Estimated by a model fitted to DFT

Co2B(211) on top of fcc Co(100)
functional: ML-estimated r2SCAN+rVV10
W_sep: 4.6 J m⁻²

I4/mcm Cr5B3(001) on Pm-3m TbHg(110)
functional: ML-estimated r2SCAN+rVV10
W_sep: 3.6 J m⁻²

Ti(0001) on top of SrZnO2(001)
functional: ML-estimated r2SCAN+rVV10
remark: this method failed a lab check: work of separation
W_sep: 4 J m⁻²

Fm-3m Yb(100) on R-3m MoB2(10-14)
functional: ML-estimated r2SCAN+rVV10
W_sep: 2.6 J m⁻²